These calculated values have been blurred a little, so none is exact

[approximate HSE06] monoclinic HfO2 (space group P21/c), Mg on Hf's site next to Sn on Hf's site (remark: the host may rearrange around Mg_Hf–Sn_Hf(+1); a lower state of Mg_Hf–Sn_Hf(+1) may be missing; the host may rearrange around Mg_Hf(+1)): binding energy (positive if they attract) (Mg_Hf(+1) + Sn_Hf(0) → Mg_Hf–Sn_Hf(+1)) = 0.45 eV